| compound | symmetry | case | theory | remark | result |
|---|---|---|---|---|---|
| BaLaCuSeS2 | Cmcm | - | ML-hybrid DFT (HSE06) | - | predicted band gap 2.16 eV |
| Ag (111)/4H-structured SiC (11−20) interface | - | - | ML-r²SCAN+rVV10 with HSE06 band edges | - | n-type SBH 1.53 eV |
| Ta (110)/YVO4 (110) interface | - | - | ML-r²SCAN+rVV10 with HSE06 band edges | - | n-type SBH 0.36 eV |
| CaRuSb2Te6 | C2/m | neutral Ru vacancy, Ru-rich | ML-DFT (r2SCAN) | - | defect formation enthalpy ΔH_f 1.15 eV |
| P-3m1 Ta2C(01-11) on I4/mmm K2HgO2(101), fit 3 | - | - | ML-r²SCAN+rVV10 with HSE06 band edges | this method failed a lab check | n-type SBH 0.70 eV |
| Al0.75Ga0.25Sb/In0.8125Ga0.1875As on GaSb(001) | - | - | ML-HSE06+SOC | this method failed a lab check | valence band step from In0.8125Ga0.1875As to Al0.75Ga0.25Sb 0.22 eV |
| trigonal Ta10Si6C | P-31m, no. 162 | - | ML-DFT (r2SCAN) | - | formation energy from the elements -0.65 eV/atom |
| triclinic Co3GaS4 | P-1, no. 2 | - | ML-DFT (r2SCAN) | - | isotropic average of the lattice thermal conductivity tensor at 300 K without isotopic disorder (phonon Boltzmann equation, r2SCAN meta-GGA) 5.0 W/(m K) |
| tetragonal Ba8Pt3S5 | P4/mmm, no. 123 | (112) face | ML-r²SCAN+rVV10 | - | ionization potential (IP) 3.70 eV |
| orthorhombic Ca3MgO4 | Cmmm, no. 65 | Li_Mg | ML-DD-RSH-CAM | further charges may be stable | E(+1/0) - E_VBM 1.17 eV |
| trigonal Pt2SnO6 | P321, no. 150 | - | ML-DFT (r2SCAN) | - | ε(0) 13.2 |
| In0.3125Ga0.6875As0.375P0.625/InP heterojunction, coherently strained to (001)-oriented InP | - | - | ML-HSE06+SOC | this method failed a lab check | valence band step from InP to In0.3125Ga0.6875As0.375P0.625 0.38 eV |